formula	theory	remark	work of separation [J/m²]
film of B1 KI(110) on rhombohedral Sb₂Te₃(0001)	ML-r2SCAN+rVV10	this method failed a lab check	0.2
film of cubic LaTe(100) on rhombohedral KErTe₂(101̄1)	ML-r2SCAN+rVV10	this method failed a lab check	0.5
I4/mmm TaNi2(001) on Fm-3m CaO(100)	ML-r2SCAN+rVV10	this method failed a lab check	1.3
film of orthorhombic TlF(100) on orthorhombic ScAlN₂(100) [wurtzite (11-20)]	ML-r2SCAN+rVV10	this method failed a lab check	0.7